Calculated results with some random noise added

Q: What does approximate DFT-HSE06 give for a defect pair of hafnium-site calcium and hafnium-site barium in baddeleyite-type HfO2 (remark: the host may rearrange around Ba_Hf–Ca_Hf(+1); a lower state of Ba_Hf–Ca_Hf(+1) may be missing; the host may rearrange around Ba_Hf–Ca_Hf(0))?
A: The trap level Et − Ev (+1/0) is 0.5 eV.